Estimated by a model fitted to DFT

| Compound | Functional | Remark | W_sep [J m⁻²] |
|---|---|---|---|
| zirconium(0001) on Ca-terminated orthorhombic perovskite-type calcium titanate (010) | ML-estimated r²SCAN+rVV10 | this method failed a lab check: a work of adhesion's change between two substrates | 1.7 |
| cobalt aluminide (111)/nickel monoaluminide (111) junction | ML-estimated r²SCAN+rVV10 | - | 6.1 |
| Ti₃InN(100)/NbIr₃(100) junction | ML-estimated r²SCAN+rVV10 | - | 5.2 |
| barium orthovanadate (011̄5)/lithium oxide (111) junction | ML-estimated r²SCAN+rVV10 | - | 0.6 |
| I4/mcm Cr5B3(101) on Pm-3m KMgF3(100) | ML-estimated r²SCAN+rVV10 | this method failed a lab check: work of separation | 0.9 |
| Fm-3m HoAs(100) on Fm-3m HoS(100) | ML-estimated r²SCAN+rVV10 | - | 1 |
| Fm-3m Li2S(111) on Fddd Ag2SeO4(001) | ML-estimated r²SCAN+rVV10 | - | 0.7 |
| triiron aluminide (110)/magnesium phosphide (110) junction | ML-estimated r²SCAN+rVV10 | this method failed a lab check: work of separation | 2 |
| YMg(100)/tantalum nitride (101̄1) [P6̄m2] junction | ML-estimated r²SCAN+rVV10 | - | 3.3 |
| Ru₄Si₃(001)/gadolinium niobate (110) junction | ML-estimated r²SCAN+rVV10 | this method failed a lab check: work of separation | 1.2 |
| Bi₄Se₃(0001)/MgO₂H₂(0001) junction | ML-estimated r²SCAN+rVV10 | this method failed a lab check: work of separation | 0.2 |
| potassium phosphide (101̄0)/yttrium scandate (110) junction | ML-estimated r²SCAN+rVV10 | - | 1 |